Values estimated by a neural network for known or invented materials

ML-r2SCAN with HSE06 band edges run on YGe contact on aluminum arsenide (001) (remark: this method failed a lab check) finished: φ_Bn = 0.5 eV